Calculated results with some random noise added

We ran approximate HSE06 on Zr on Hf's site next to interstitial Li in monoclinic HfO2 and found that its binding energy evaluated at the host's own trapped hole's level is 0.17 eV.
When Mg at a site normally held by Ga next to Si occupying one Ga site in wurtzite GaN (P63mc) is calculated with approximate HSE06, the reaction energy gain for Mg_Ga(-1) + Si_Ga(+1) → Mg_Ga–Si_Ga(0) is 0.78 eV.